crystal; symmetry; system; method; E_vac − E_VBM [eV]
Lu4Zr3O12; P-1, no. 2; (1-20) surface plane, from the bulk band edges; ML-r2SCAN; 6.60